{"formula": "LaScTeO6", "sg": "P-4", "xc": "ML-r²SCAN", "ε_elec from r2SCAN": 3.90}
{"formula": "Cs3In(O2)3", "sg": "Pm-3m, no. 221", "xc": "ML-r2SCANh", "ε_∞": 2.79}
{"formula": "Li4Sr3Ge2N6", "sg": "C2/m, no. 12", "xc": "ML-r²SCAN", "ε_∞": 5.02}
{"formula": "Ga4Bi4B2O15", "sg": "C2/c, no. 15", "xc": "ML-r²SCAN", "ε_∞": 4.57}
{"formula": "NiAu2GeO4", "sg": "P2/c, no. 13", "xc": "ML-HSE", "ε_∞": 6.86}
{"formula": "GdLu3S6", "sg": "P2_1/m, no. 11", "xc": "ML-HSE", "ε_∞": 6.18}
{"formula": "MgZn2Te3", "sg": "Cc", "xc": "ML-r²SCAN", "ε_elec from r2SCAN": 6.70}
{"formula": "Sr8Bi4H2O", "sg": "P2_1/c, no. 14", "xc": "ML-r²SCAN", "ε_elec from r2SCAN": 8.3}
{"formula": "Sr3Mg3S4O2", "sg": "Pcca, no. 54", "xc": "ML-r²SCAN", "ε_∞": 4.09}
{"formula": "Cs3Rb7Sr4Np2Au6S17", "sg": "C2/m, no. 12", "xc": "ML-r²SCAN", "ε_elec from r2SCAN": 4.68}
{"formula": "BaCdPb4O6", "sg": "P21/c", "xc": "ML-r²SCAN", "ε_elec from r2SCAN": 5.33}
{"formula": "ZnWO4", "sg": "I-4", "xc": "ML-r²SCAN", "ε_elec from r2SCAN": 2.49}
{"formula": "ordered Hf0.5Zr0.5O2", "sg": "C2/m, no. 12", "xc": "ML-HSE", "ε_∞": 3.67}
{"formula": "CuGeO3 (copper germanate)", "sg": "C2/c, no. 15", "xc": "ML-HSE", "ε_∞": 3.67}
{"formula": "Rb7Ho7Zn2Cu3C14O47", "sg": "C2/c", "xc": "ML-r²SCAN", "ε_∞": 3.03}
{"formula": "S4Br2O15", "sg": "P6_3mc, no. 186", "xc": "ML-r2SCAN and r2SCAN+rVV10", "ε_∞": 2.93}
{"formula": "Zr3Pd4Sb4", "sg": "I-42m", "xc": "ML-r²SCAN", "ε_∞": 17.4}
{"formula": "SrPbS2", "sg": "R-3m, no. 166", "xc": "ML-r²SCAN", "ε_∞": 6.84}
{"formula": "BaSrCdN2", "sg": "I4mm, no. 107", "xc": "ML-r²SCAN", "ε_∞": 6.73}
{"formula": "Cs2GeCl6 (cesium hexachlorogermanate)", "sg": "Fm-3m, no. 225", "xc": "ML-HSE", "ε_∞": 2.80}
{"formula": "Ra3B6O11F2", "sg": "P21", "xc": "ML-r²SCAN", "ε_∞": 2.77}
{"formula": "Ca6ZrO8", "sg": "Fm-3m", "xc": "ML-HSE", "ε_∞": 3.25}
{"formula": "K2Ba2Al2In2Te9", "sg": "Pmm2, no. 25", "xc": "ML-r²SCAN", "ε_elec from r2SCAN": 6.19}
{"formula": "Co(VO)2(PO4)2", "sg": "P-42_1m, no. 113", "xc": "ML-HSE", "ε_∞": 3.54}